# ML estimates for materials that may not exist (not simulated directly)

Within ML-DFT-r2SCAN, Ir4Fe (I4/m) is found to have a V/N of 14 Å^3/atom. ZnBa3Se4 (P-43m) was studied in ML-DFT-HSE06, where its V/N equals 35 Å^3/atom. Nb₅Ge₂As (I4/mcm, No. 140) was studied in ML-DFT-r2SCAN, where its V/N equals 17 Å^3/atom. Within ML-DFT-HSE06, Zn₂(NaH₂)F₃ (Pmmn, No. 59) is found to have a V/N of 11 Å^3/atom.